formula  space group  functional  result
Sc2S3  C2/m  ML-r²SCAN+rVV10  estimated hydrostatic deformation potential of the lowest direct gap (dE/d ln V) 2.7 eV
AgHfAsO6  P42nm  ML-r²SCAN+U  minimum lattice thermal conductivity κ_min 1.4 W/(m·K)